| Formula | Functional | Remark | Static dielectric constant |
|---|---|---|---|
| amorphous Hf79Al21 oxynitride with 14% N | ML-r2SCAN | a learned potential made the glass | 18.7 |
| amorphous Ge18Se70S12 | ML-r2SCAN | a learned potential made the glass | 7.31 |
| amorphous Hf48As33Zr12Ta7 oxide | ML-r2SCAN | a learned potential made the glass | 14.7 |
| amorphous Cr69Li31 oxide | ML-r2SCAN | a learned potential made the glass | 11.0 |
| glassy Sn17Ge13Se65S5 | ML-r2SCAN | a learned potential made the glass | 11.4 |
| amorphous Si91Al9 oxynitride with 18% N | ML-r2SCAN | a learned potential made the glass | 4.78 |
| glassy Si-H (11 at.% H, balance Si, 2.199 g/cm3) | ML-r2SCAN | a learned potential made the glass | 15.1 |
| amorphous Sn71Ga15Zn14 oxide | ML-r2SCAN | a learned potential made the glass | 14.3 |
| glassy Al0.47Y0.47Si0.06O1.53 | ML-r2SCAN | a learned potential made the glass | 12.9 |
| glassy boron silicon oxynitride (Si/(B+Si) = 0.21, N/(N+O) = 0.47) | ML-r2SCAN | a learned potential made the glass | 4.59 |
| glassy Ga0.09Ge0.34As0.24Se0.33 | ML-r2SCAN | a learned potential made the glass | 18.4 |
| amorphous Ta96Zn4 oxide | ML-r2SCAN | a learned potential made the glass | 19.4 |
| amorphous Si76Bi24 oxynitride with 31% N | ML-r2SCAN | a learned potential made the glass | 8.9 |
| glassy Ta0.36Ge0.07S0.57 | ML-r2SCAN | a learned potential made the glass | 17.1 |
| glassy In0.7Zn0.15Ga0.12Sn0.03O1.44 | ML-r2SCAN | a learned potential made the glass | 15.4 |
| glassy Ge0.16As0.18Se0.66 | ML-r2SCAN | a learned potential made the glass | 8.8 |